Machine-learning estimates, not calculations

compound  functional  remark  work of separation [J/m^2]
P2₁/c Pt₅Se₄(001) on a R3m Ga₃PO₇(112̄0) substrate  estimated r²SCAN+rVV10  this method failed a lab check: work of separation  1
P2/c LuTaO4(010) on I-42d CaGeN2(110)  estimated r²SCAN+rVV10  -  1.5